Estimates from a network trained on simulations for materials that may not exist (not simulated directly):

S2O5 (P-1) by ML-r2SCAN+D4 -> static dielectric constant 5.5
Ti4Ni15Zn (P4/mmm), neutral zinc vacancy (VZn), Zn-rich regime by ML-r2SCAN -> formation energy 2.3 eV
ScHf3C3N (P4/mmm) by ML-r2SCAN -> formation energy -1.3 eV per atom
SrMnIO6 (C2) by ML-r2SCAN -> electron effective mass 6 electron masses
Nb5C3 (C2/m) by ML-r2SCAN -> predicted band gap 0.0 eV
V16NSe15 (Cm) by ML-r2SCAN -> bulk modulus 78 GPa
LiLa5Hf2(AsO4)8 (I-42m), neutral oxygen vacancy (VO), O-rich regime by ML-r2SCAN -> formation energy 2.1 eV
La8ZnGa2O17 (P21) by ML-r2SCAN -> shear modulus 45 GPa